# Neural-network predictions for real and hypothetical materials

Task: estimate the ML-r²SCAN+rVV10 result for Ba2Au3Si (Fmmm).
Answer: plasma frequency ωp 2.88 eV